| formula | theory | remark | zero-frequency dielectric constant |
|---|---|---|---|
| a-(SiO₂)₀.₇₉₅(La₂O₃)₀.₁₃₉(B₂O₃)₀.₀₆₆ | ML-r2SCAN meta-GGA | a learned potential made the glass | 7.8 |
| a-(HfO₂)₀.₈₃₁(TiO₂)₀.₁₄₄(Al₂O₃)₀.₀₂₆ | ML-r2SCAN meta-GGA | a learned potential made the glass | 19.8 |
| amorphous Ag90Bi10 oxide | ML-r2SCAN meta-GGA | a learned potential made the glass | 18.7 |
| a-(HfO₂)₀.₉₁₉(Lu₂O₃)₀.₀₈₁ | ML-r2SCAN meta-GGA | a learned potential made the glass | 18.5 |
| amorphous Al26.4Hf9.3Ba3.1O61.2 | ML-r2SCAN meta-GGA | a learned potential made the glass | 11.3 |
| Ti₉₀Ni₁₀ amorphous alloy (at.%, mass density 2.368 g cm⁻³) | ML-r2SCAN meta-GGA | a learned potential made the glass | 16.4 |
| amorphous Sn15In5Se70Te10 | ML-r2SCAN meta-GGA | a learned potential made the glass | 14.7 |
| a-(SnO₂)₀.₆₇₄(CaO)₀.₂₃₉(Al₂O₃)₀.₀₆(In₂O₃)₀.₀₂₇ | ML-r2SCAN meta-GGA | a learned potential made the glass | 13.7 |
| a-(In₂O₃)₀.₂₄₂(ZnO)₀.₄₂₂(SnO₂)₀.₃₃₅ | ML-r2SCAN meta-GGA | a learned potential made the glass | 15.3 |
| a-Al₃₂C₃₉O₂₉ (at.%, mass density 2.087 g cm⁻³) | ML-r2SCAN meta-GGA | a learned potential made the glass | 8.7 |
| amorphous H32N34Si24C10 at 2.217 g/cm³ | ML-r2SCAN meta-GGA | a learned potential made the glass | 5.87 |
| amorphous Si52Se48 | ML-r2SCAN meta-GGA | a learned potential made the glass | 8.1 |
| a-(ZnO)₀.₄₇(GeO₂)₀.₂₇(SnO₂)₀.₂₆ | ML-r2SCAN meta-GGA | a learned potential made the glass | 12.4 |
| amorphous Ge7Se50S43 | ML-r2SCAN meta-GGA | a learned potential made the glass | 6.27 |
| a-Ge₈Sb₇Se₈₅ (at.%) | ML-r2SCAN meta-GGA | a learned potential made the glass | 10.2 |
| a-(ZrO₂)₀.₈₃₇(Al₂O₃)₀.₁₁₆(Ta₂O₅)₀.₀₄₇ | ML-r2SCAN meta-GGA | a learned potential made the glass | 20.7 |